Task: estimate the ML-r2SCAN+rVV10 result for cubic strontium chloride (110) on rosiaite-type lead metaantimonate (112̄0) (remark: this method failed a lab check).
Answer: work of separation 0.8 J/m²

Q: What does ML-r2SCAN+rVV10 give for Fm-3m RbCl(110) on Cmc21 Sr2Nb2O7(010) (remark: this method failed a lab check)?
A: The work of separation is 0.5 J/m².

Task: estimate the ML-r2SCAN+rVV10 result for indium monoselenide (0001) [P6̄m2] on NaCl-type lithium iodide (100) (remark: this method failed a lab check).
Answer: work of separation 0.2 J/m²

Task: estimate the ML-r2SCAN+rVV10 result for P42/nmc ZrO2(001) on C2/m Nb2Se(001) (remark: this method failed a lab check).
Answer: work of separation 1.1 J/m²

Task: estimate the ML-r2SCAN+rVV10 result for Pm-3m ScF3(110) on F-43m BP(110) (remark: this method failed a lab check).
Answer: work of separation 1.0 J/m²

Task: estimate the ML-r2SCAN+rVV10 result for R-3m Bi(01-12) on Fm-3m MgO(100) (remark: this method failed a lab check).
Answer: work of separation 0.4 J/m²

Q: What does ML-r2SCAN+rVV10 give for cubic yttrium phosphide (100) on cubic lead selenide (100) (remark: this method failed a lab check)?
A: The work of separation is 0.9 J/m².

Q: What does ML-r2SCAN+rVV10 give for L12 ScRh₃(110) on cubic zinc ferrite (100) (remark: this method failed a lab check)?
A: The work of separation is 3.2 J/m².

Q: What does ML-r2SCAN+rVV10 give for orthorhombic indium oxyfluoride (101) on 6H silicon carbide (101̄0) (remark: this method failed a lab check)?
A: The work of separation is 2.7 J/m².

Q: What does ML-r2SCAN+rVV10 give for hexagonal carbon(0001) on titanium dioxide (101) [I4₁/amd] (remark: this method failed a lab check)?
A: The work of separation is 0.3 J/m².

Q: What does ML-r2SCAN+rVV10 give for P63/mmc AuSn(10-10) on I-42d AgInSe2(110) (remark: this method failed a lab check)?
A: The work of separation is 0.8 J/m².

Q: What does ML-r2SCAN+rVV10 give for B1 lutetium nitride (100) on cubic vanadium nitride (100) (remark: this method failed a lab check)?
A: The work of separation is 1.3 J/m².